Properties predicted by machine learning (not calculations)

We ran ML-r²SCAN+rVV10 with HSE06 band edges on F-43m NiMnSb(100) on Fm-3m SrS(100) (remark: this method failed a lab check) and found that its electron barrier is 0.86 eV.
When a hexagonal Ta5N6(0001) contact to tetragonal LaOF(100) is calculated with ML-r²SCAN+rVV10 with HSE06 band edges (remark: this method failed a lab check), the electron barrier is 2.02 eV.
When a cubic LaRh2(111) contact to cubic Na2Se(110), lattice match 2 is calculated with ML-r²SCAN+rVV10 with HSE06 band edges (remark: this method failed a lab check), the electron barrier is 0.35 eV.
When Fm-3m Al(111) on C2/c CaGa4O7(100) is calculated with ML-r²SCAN+rVV10 with HSE06 band edges (remark: this method failed a lab check), the electron barrier is 0.72 eV.